{"formula": "AsFe8Zr3", "sg": "R3m, no. 160", "xc": "ML-HSE06", "estimated band gap [eV]": 0.00}